Output of a DFT surrogate for real and hypothetical materials (not first-principles results):

Task: estimate the ML-DFT (r2SCAN) result for Sr2Pt4Ga3 (Cmce).
Answer: ε″ (interband, 5 eV) 5.8